Machine-learned estimates follow: all values approximate what the named method would give, and none is a calculation or measurement. Some random noise has been added.

The table lists the ML-r2SCAN bulk-to-interface segregation energy for an interstitial Mn atom at the interface that Si(110) forms with PtAl2 (remark: an idealized interface) as -1.8 eV.
The ML-r2SCAN functional places the segregation energy (best interface site versus semiconductor bulk, negative values favour pile-up) for the LaSn3 (relaxed from COD 5910073)/Si(110) heterointerface hosting Zr at an interstitial site (remark: an idealized interface) at -2.5 eV.
For the complex formed when vanadium at an interstitial site joins a vacancy whose nearest neighbours include three Bi in silicon, the interstitial detachment energy (cost of moving the added interstitial far from the cluster, all species neutral) at the ML-HSE06 level of theory is 1.6 eV.
The ML-HSE06 functional places the pairing energy (isolated neutral defects minus neutral pair, positive if bound) for the Ag_i defect paired with one Si atom in place of a host N atom at nearest-neighbour distance in BN (F-43m) at about 6.1 eV.
The pair binding strength (energy by which the neutral pair lies below its separate neutral constituents) for monolayer MoS2 containing Pd at a site normally held by Mo and the Bi-on-S substitution as nearest neighbours, according to ML-HSE06, is about 1.67 eV.
When N substituting for Si at the interface of SiGe(001) with an overlayer of Sb (remark: an idealized interface) is treated with ML-r2SCAN, the segregation energy (best interface site versus semiconductor bulk, negative values favour pile-up) is -1.90 eV.
The ML-HSE06 value of the binding energy (separated minus paired, all defects neutral) for one Be atom in place of a host Ge atom paired with the V_Si defect at nearest-neighbour distance in SiGe, ordered as zinc blende (the real alloy is random) is 1.0 eV.
Density functional theory with ML-HSE06 puts the defect-defect binding energy for the P_Si substitutional defect next to Ni at an interstitial site in SiGe, ordered as zinc blende (the real alloy is random) (remark: all defects neutral) at 0.79 eV.
The ML-r2SCAN prediction for the interface segregation energy of one Ta atom in an interstitial position in the interfacial region of PdCoO2 (delafossite)/Si(111) (remark: an idealized interface) is -1.89 eV.
The trapping energy (energy released when the neutral cluster binds one more neutral interstitial) obtained with ML-HSE06 for an interstitial Sc atom attached to the Be4V cluster in silicon is 2.82 eV.
Based on ML-r2SCAN, the film-substrate work of separation (including relaxation, with the impurity remaining on the surface where it is more stable) for Ag(111) in contact with Hf-ended aluminium diboride-type HfB2(0001) across an interface containing H impurities at 3.4e14 cm⁻² (remark: not checked against measurements) is estimated at 2.53 J/m2.
Here the pairwise binding energy for a pair of adjacent defects in germanium comprising one Ta atom in an interstitial position and an interstitial Ru atom (remark: all defects neutral) is given by ML-HSE06 as 1.5 eV.
The pair binding strength (energy by which the neutral pair lies below its separate neutral constituents) obtained with ML-HSE06 for La on a host lattice site directly beside Sr on a host lattice site in Si (Fd-3m) is 2.09 eV.
What does ML-r2SCAN give for the relaxed separation work (lower of the values for leaving the impurity on the film or on the substrate) of a layer of Ta(110) on a substrate of NaCl(001) (rock salt structure) with a sheet density of 1.1e15 H atoms per cm² sandwiched between them (remark: not checked against measurements)? 0.1 J/m².
For reference, the ML-r2SCAN dopant segregation energy (best interface site relative to the semiconductor interior, negative if the interface is preferred) for Fe at an interstitial site where Nb meets Ge(111) (remark: an idealized interface) is -3.18 eV.
If you need the dopant segregation energy (positive if the dopant prefers the semiconductor interior to every interface site) for the Co interstitial at an interface site in the NiGe/Si(110) stack (remark: an idealized interface), ML-r2SCAN gives -1.2 eV.
In this work, the best-site segregation energy for a substitutional Ga atom located at the Si(111)/Mg boundary (remark: an idealized interface) at the ML-r2SCAN level is about -1.27 eV.
Next is the Ta interstitial directly beside one F atom in place of a host Si atom in SiGe (F-43m), where ML-HSE06 puts the neutral-state binding energy at 2.4 eV.
